Estimates, from a fitted model

# ML-estimated bandgap [eV]; ML-estimated Debye characteristic temperature [kelvins]; ML-estimated polycrystalline shear modulus [GPa]
MnTl4Hg2Ge2S10, 2.0 159 13.0
Yb3(B25C4)2, 0.9 909 131
CoLu2S4, 1.7 266 32.8
CsLiWO4, 5.2 202 11.9
Sn2SbS1.66Se0.34I3, 1.6 146 10.1
Pr(AlSe2)3, 2.4 243 22.6
YZr2O5, 4.6 542 86
MgMoO3.85S0.15, 4.3 391 30.0
Rb4Ge(NSe3)4, 1.9 147 7.3
KAl5Cd4Se12, 2.6 205 16.4
B4N5Se3Cl3, 3.0 212 7.9
Cu2PdSe10, 0.9 196 15.3
Ca2As2(SeO5)3, 4.7 384 34.5
Ba0.24Sr1.76ZnWO6, 3.6 364 56
YbRhS3, 0.9 300 43.6
K0.7Cs0.3NbSe2O7, 3.9 293 23.5